Predictions of a model fitted to DFT for known or invented materials.

When CaFeNi [No. 74] is calculated with ML-r²SCAN, the estimated electronic band gap is 0.00 eV. We ran ML-r²SCAN on Zn₂Y₂O₅ [No. 160] and found that its electron effective mass is 0.42 m_0.